# Machine-learning estimates for possibly hypothetical materials

Within ML-r2SCAN+rVV10 with HSE06 band edges, Pmmn Cu3Al(001) on Pna21 MgGeN2(100) (remark: this method failed a lab check) is found to have an electron injection barrier of 1.9 eV. the LaCd(111)/BaTiF6(11-20) interface was studied in ML-r2SCAN+rVV10 with HSE06 band edges (remark: this method failed a lab check), where its electron injection barrier equals 0.4 eV. Within ML-r2SCAN+rVV10 with HSE06 band edges, the IrO2(100)/TlBiS2(10-14) interface (remark: this method failed a lab check) is found to have an electron injection barrier of -0.1 eV. Within ML-r2SCAN+rVV10 with HSE06 band edges, the Ag(110)/ZrSe2(0001) interface (remark: this method failed a lab check) is found to have an electron injection barrier of 0.2 eV. Within ML-r2SCAN+rVV10 with HSE06 band edges, Fm-3m Co2FeAl(100) on R-3 BiI3(01-12) (remark: this method failed a lab check) is found to have an electron injection barrier of 0.5 eV. Within ML-r2SCAN+rVV10 with HSE06 band edges, the TiSi(210)/Bi2Se3(0001) interface (remark: this method failed a lab check) is found to have an electron injection barrier of -0.8 eV. the ZrTe(10-11)/AlInAs2(100) [zincblende (110)] interface, fit 4 was studied in ML-r2SCAN+rVV10 with HSE06 band edges (remark: this method failed a lab check), where its electron injection barrier equals 0.6 eV. Within ML-r2SCAN+rVV10 with HSE06 band edges, the Be(0001)/Y2MoO6(110) interface (remark: this method failed a lab check) is found to have an electron injection barrier of 0.4 eV.